ML-r2SCAN meta-GGA gives an amorphous SiO₂/HfO₂ stack with an oxide layer whose cations are 75% sodium and 25% rubidium (remark: a learned potential made the glass; this method failed a lab check; the HfO2 is largely crystalline) a gate threshold voltage shift of -1.846 V.
ML-r2SCAN meta-GGA gives a neutral missing Ba atom in BaAs₂ (space group P2₁/c) (barium-rich environment) a formation energy E_f of 4.06 eV.
ML-HSE06 hybrid DFT gives amorphous Mg64Sb29Sc7 oxide (remark: a learned potential made the glass) a predicted Eg including tail states of 4.18 eV.
ML-r2SCAN+rVV10 gives the SiBi₂RuF₁₄(010) surface (space group Cc) an IP of 7.92 eV.